Output of a DFT surrogate for real and hypothetical materials (not calculations)

We ran ML-r²SCAN+rVV10 on a two-layer Cu2Br(OH)3 slab (remark: this method failed a lab check) and found that its separation energy per unit area is 0.668 J/m^2.
When bilayer SbNiTe5 is calculated with ML-r²SCAN+rVV10 (remark: this method failed a lab check), the separation energy per unit area is 0.451 J/m^2.
When bilayer NbPdSe5 is calculated with ML-r²SCAN+rVV10 (remark: this method failed a lab check), the separation energy per unit area is 0.370 J/m^2.
We ran ML-r²SCAN+rVV10 on a two-layer Ta2CP2 slab (remark: this method failed a lab check) and found that its separation energy per unit area is 0.411 J/m^2.